Ag4CaP2 (R-3m) by ML-DFT-r2SCAN -> interband ε2 (5 eV) 7.2
ZrGaAl2 (P4/mmm) by ML-DFT-r2SCAN -> interband ε2 (5 eV) 13
Mo4Sn2CN (P-3m1) by ML-DFT-r2SCAN -> interband ε2 (5 eV) 12
BeRu2Sb (Fm-3m) by ML-DFT-r2SCAN -> interband ε2 (5 eV) 8.3
AgFe6 (R-3m) by ML-DFT-r2SCAN -> interband ε2 (5 eV) 5.4
Rh3Cu2Sc3 (Immm) by ML-DFT-r2SCAN -> interband ε2 (5 eV) 11
Ti2LaO3 (P4/mmm) by ML-DFT-r2SCAN -> interband ε2 (5 eV) 4.2
SnAuMgLi (F-43m) by ML-DFT-r2SCAN -> interband ε2 (5 eV) 4.4
TlCdPt4B2 (I-42m) by ML-DFT-r2SCAN -> interband ε2 (5 eV) 7.6
Y5Zn8MoAs5Rh (P31m) by ML-DFT-r2SCAN -> interband ε2 (5 eV) 10
F2PdRh2 (C2/m) by ML-DFT-r2SCAN -> interband ε2 (5 eV) 3.3
GeIr3In4 (R-3m) by ML-DFT-r2SCAN -> interband ε2 (5 eV) 10
Ho2Au2In (P4/mbm) by ML-DFT-r2SCAN -> interband ε2 (5 eV) 6.0
BaGeSi (I41md) by ML-DFT-r2SCAN -> interband ε2 (5 eV) 7.8
CoNi7 (Fm-3m) by ML-DFT-r2SCAN -> interband ε2 (5 eV) 4.4
SnMgY2 (P4/mmm) by ML-DFT-r2SCAN -> interband ε2 (5 eV) 7.3
Ga3MgPt4Mn2 (P-4m2) by ML-DFT-r2SCAN -> interband ε2 (5 eV) 7.4
Zn6PtNi (P4/mmm) by ML-DFT-r2SCAN -> interband ε2 (5 eV) 7.2
Bi2MoS (C2/m) by ML-DFT-r2SCAN -> interband ε2 (5 eV) 9
Sc5Te4Al (P4/mmm) by ML-DFT-r2SCAN -> interband ε2 (5 eV) 9
TaBS (R-3m) by ML-r2SCAN+rVV10 -> interband ε2 (5 eV) 10
Zn2Si9Ni7Sn21 (Cmmm) by ML-DFT-r2SCAN -> interband ε2 (5 eV) 7.6
BeAu14Ag (P4/mmm) by ML-DFT-r2SCAN -> interband ε2 (5 eV) 4.5
SnNi5P (P4/mmm) by ML-DFT-r2SCAN -> interband ε2 (5 eV) 7.5
OIn2Te4 (P3m1) by ML-r2SCAN+rVV10 -> interband ε2 (5 eV) 7.5
Ce2Ni2LaYC2 (Cmmm) by ML-DFT-r2SCAN -> interband ε2 (5 eV) 6.6
Ca2Ni4InSn3 (P-4m2) by ML-DFT-r2SCAN -> interband ε2 (5 eV) 6.2
IrHfSb2 (P4/nmm) by ML-DFT-r2SCAN -> interband ε2 (5 eV) 11
Ga2Pt2MnLa (P-3m1) by ML-DFT-r2SCAN -> interband ε2 (5 eV) 7.8
Au2Co2Fe8Nb3Ta6 (P1) by ML-DFT-r2SCAN -> interband ε2 (5 eV) 12
Rh6LaGe6 (Cm) by ML-DFT-r2SCAN -> interband ε2 (5 eV) 11
In2Mg2Sr (I4/mmm) by ML-DFT-r2SCAN -> interband ε2 (5 eV) 3.3